Machine-learning estimates, not calculations

{"compound": "wurtzite AlN", "system": "Te atom occupying a N site next to Zr in place of one Al atom", "method": "ML-predicted HSE06", "binding energy of the +3 complex [eV]": -0.68}
{"compound": "4H-SiC", "space_group": "P63mc", "system": "nearest-neighbour pair of the H interstitial and a single Fe interstitial", "method": "surrogate HSE06", "binding energy of the 0 complex [eV]": 1.33}
{"compound": "wurtzite ZnO", "system": "nearest-neighbour configuration of I occupying one O site and an interstitial C atom", "method": "surrogate HSE06", "binding energy (attraction positive) for I_O(+1) + C_i(+2) → I_O–C_i(+3) [eV]": -1.11}
{"compound": "C", "space_group": "Fd-3m", "system": "nearest-neighbor pair of a manganese atom at an interstitial site and substitutional lithium on the carbon sublattice", "method": "ML-estimated HSE06", "charge-conserving binding energy for Li_C(0) + Mn_i(+2) → Li_C–Mn_i(+2) [eV]": 4.78}
{"compound": "bixbyite In2O3", "system": "first-neighbour pair formed by one W atom in place of a host In atom and Hf on the In sublattice", "method": "ML-estimated HSE06", "binding energy (positive if they attract) (Hf_In(+1) + W_In(+3) + e⁻ → Hf_In–W_In(+3)) [eV]": -0.53}
{"compound": "cubic Y2O3", "system": "I substituting for O with one Si atom in place of a host Y atom as its nearest neighbour", "method": "surrogate HSE06", "energy lowering upon pairing, I_O(-1) + Si_Y(-2) → I_O–Si_Y(-3) [eV]": 1.53}
{"compound": "monoclinic HfO2", "space_group": "P21/c", "system": "substitutional N on the O sublattice paired with N replacing an O atom", "method": "estimated HSE06", "binding energy (positive if they attract) (N_O(+2) + N_O(+4) → N_O–N_O(+6)) [eV]": 1.37}
{"compound": "CuAu-I ordered InGaAs2", "system": "Si at a site normally held by In and P on the As sublattice on neighbouring sites, an ordered alloy", "method": "estimated HSE06", "association energy for P_As(0) + Si_In(+1) → P_As–Si_In(+1) [eV]": -0.07}
{"compound": "baddeleyite (ZrO2)", "system": "C on O's site next to Cu on Zr's site", "method": "estimated HSE06", "complex binding energy for total charge +4 [eV]": 3.88}
{"compound": "cuprite Cu2O", "system": "one Li atom in an interstitial position adjacent to Hf at a site normally held by Cu", "method": "estimated HSE06", "pair binding energy (Hf_Cu(+1) + Li_i(+1) → Hf_Cu–Li_i(+2)) [eV]": -0.43}
{"compound": "tetragonal SnO", "system": "Te on O's site next to interstitial Cu", "method": "ML-HSE06", "binding energy when E_F lies at mid-gap [eV]": 0.18}
{"compound": "theta-Al2O3", "system": "F on O's site next to Lu on Al's site", "method": "ML-predicted HSE06", "fixed-charge binding energy (q = +1) [eV]": 0.29}
{"compound": "diamond cubic Si", "space_group": "Fd-3m", "system": "single Ag atom replacing Si and the Si vacancy on neighbouring sites", "method": "surrogate HSE06", "neutral complex dissociation energy [eV]": 3.02}
{"compound": "HfZrO4", "space_group": "Pc", "system": "one Al atom in place of a host Hf atom paired with Re at a site normally held by Hf at nearest-neighbour distance, an ordered alloy", "method": "ML-predicted HSE06", "binding energy (attraction positive) for Al_Hf(-1) + Re_Hf(+1) → Al_Hf–Re_Hf(0) [eV]": 0.27}
{"compound": "bixbyite Sc2O3", "system": "As on Sc's site next to La on Sc's site", "method": "ML-HSE06", "pair binding energy for a Fermi level at the conduction band's bottom [eV]": 0.58}
{"compound": "rutile TiO2", "system": "Mg on the Ti sublattice as a nearest neighbour of one Li atom in an interstitial position", "method": "surrogate HSE06", "energy released by the reaction Mg_Ti(0) + Li_i(+1) → Mg_Ti–Li_i(+1) [eV]": 0.24}
{"compound": "bulk 2H-MoS2", "system": "Ta substituting for Mo paired with the O_i defect at nearest-neighbour distance", "method": "ML-estimated HSE06", "binding energy of the pair in charge state -1 [eV]": 0.11}
{"compound": "beta-Si3N4", "space_group": "P63/m", "system": "substitutional Ge on the Si site as a nearest neighbour of Ca substituting for Si", "method": "ML-estimated HSE06", "binding energy (positive if they attract) (between neutral defects) [eV]": 0.23}
{"compound": "α-quartz SiO2", "space_group": "P3221", "system": "magnesium at a silicon site next to an iron atom at an interstitial site", "method": "estimated HSE06", "binding energy associated with Mg_Si(-2) + Fe_i(0) → Mg_Si–Fe_i(-2) [eV]": 0.53}
{"compound": "sinoite (Si2N2O)", "system": "1NN complex of a single Cr interstitial with Ca on the Si sublattice", "method": "estimated HSE06", "binding energy evaluated at the valence band's top [eV]": 0.97}
{"compound": "wurtzite GaN", "system": "N interstitial and a single P atom replacing Ga on neighbouring sites", "method": "ML-predicted HSE06", "binding energy (positive if they attract) (P_Ga(+2) + N_i(-1) → P_Ga–N_i(+1)) [eV]": 2.54}
{"compound": "hexagonal La2O3", "system": "C on La's site next to C on La's site", "method": "ML-estimated HSE06", "charge-conserving binding energy for C_La(+2) + C_La(+3) → C_La–C_La(+5) [eV]": 0.92}
{"compound": "α-Ge", "system": "complex of Te replacing a Ge atom and a Ni interstitial", "method": "estimated HSE06", "binding energy (positive if they attract) (Te_Ge(+2) + Ni_i(0) + e⁻ → Te_Ge–Ni_i(+1)) [eV]": -0.01}
{"compound": "tetragonal SrTiO3", "system": "Mn on Sr's site next to Sn on Sr's site", "method": "ML-predicted HSE06", "neutral-state association energy [eV]": 0.11}
{"compound": "hafnon, HfSiO4", "system": "interstitial K atom and Ti substituting for Hf side by side", "method": "ML-estimated HSE06", "equilibrium binding energy at mid-gap [eV]": 0.83}
{"compound": "zinc-blende GaAs", "system": "extra, interstitial As atom beside an I atom occupying an As site", "method": "ML-HSE06", "stabilization energy of the pair in I_As(+2) + As_i(-1) → I_As–As_i(+1) [eV]": 1.01}
{"compound": "rutile GeO2", "system": "As-on-Ge substitution directly beside one Se atom in place of a host O atom", "method": "ML-HSE06", "binding energy associated with As_Ge(+1) + Se_O(0) → As_Ge–Se_O(+1) [eV]": 0.21}
{"compound": "h-BN", "system": "F on N's site next to a vacancy of N", "method": "ML-estimated HSE06", "equilibrium binding energy at the conduction band's bottom [eV]": 0.8}
{"compound": "zinc-blende ZnTe", "system": "Si_Zn substitution paired with a Ni atom at an interstitial site", "method": "surrogate HSE06", "energy released by the reaction Si_Zn(-2) + Ni_i(0) → Si_Zn–Ni_i(-2) [eV]": 0.61}
{"compound": "beta-Ga2O3", "system": "first-neighbour pair formed by Ba on the Ga sublattice and Mo at a site normally held by Ga", "method": "ML-predicted HSE06", "binding energy of the complex formed via Ba_Ga(-1) + Mo_Ga(0) → Ba_Ga–Mo_Ga(-1) [eV]": 0.07}
{"compound": "cubic ZnSe", "system": "nearest-neighbour configuration of one Be atom in place of a host Zn atom and the C_i defect", "method": "surrogate HSE06", "binding energy in the neutral charge state [eV]": 0.64}
{"compound": "wurtzite BeO", "system": "Nb at a site normally held by Be immediately neighbouring Te substituting for O", "method": "estimated HSE06", "Fermi-level-dependent binding energy at the conduction band's bottom [eV]": 0.92}